# Learned estimates of DFT results

ML-r2SCAN+rVV10 with HSE06 band edges run on Cr (110) coating on LaPO4 (001) finished: n-SBH = 2.77 eV
ML-r2SCAN+rVV10 with HSE06 band edges run on Ba (110) coating on ThO2 (111) finished: n-SBH = 1.00 eV
ML-r2SCAN+rVV10 with HSE06 band edges run on Cr (110) coating on PbO (001) finished: n-SBH = 0.54 eV
ML-r2SCAN+rVV10 with HSE06 band edges run on Pt (111) coating on ScN (001) finished: n-SBH = 0.15 eV
ML-r2SCAN+rVV10 with HSE06 band edges run on Y(0001) on ZrO2(100) (polar orthorhombic hafnia structure) finished: n-SBH = 0.98 eV
ML-r2SCAN+rVV10 with HSE06 band edges run on V (110) coating on CaTiO3 (100) finished: n-SBH = -0.01 eV
ML-r2SCAN+rVV10 with HSE06 band edges run on Pd (111) coating on β-gallia-type Al2O3 (100) finished: n-SBH = 3.27 eV
ML-r2SCAN+rVV10 with HSE06 band edges run on Cu (111) coating on β-silicon nitride-type Si3N4 (0001) finished: n-SBH = 3.81 eV
ML-r2SCAN+rVV10 with HSE06 band edges run on Cd(0001) on ZrO2(001) (tetragonal zirconia structure) finished: n-SBH = 0.79 eV
ML-r2SCAN+rVV10 with HSE06 band edges run on RuAl (110) coating on BaO-terminated BaZrO3 (001) finished: n-SBH = 1.66 eV
ML-r2SCAN+rVV10 with HSE06 band edges run on Cd (0001) coating on KCl (110) finished: n-SBH = 2.63 eV
ML-r2SCAN+rVV10 with HSE06 band edges run on Na (110) coating on Hf-terminated SrHfO3 (010) finished: n-SBH = 0.89 eV
ML-r2SCAN+rVV10 with HSE06 band edges run on La (001) coating on LaInO3 (100) finished: n-SBH = 0.54 eV
ML-r2SCAN+rVV10 with HSE06 band edges run on Cu3Au (111) coating on CaF2 (110) finished: n-SBH = 4.62 eV
ML-r2SCAN+rVV10 with HSE06 band edges run on Be (0001) coating on corundum-type In2O3 (0001) finished: n-SBH = -0.33 eV
ML-r2SCAN+rVV10 with HSE06 band edges run on Re (0001) coating on diamond-type C (111) finished: n-SBH = 4.06 eV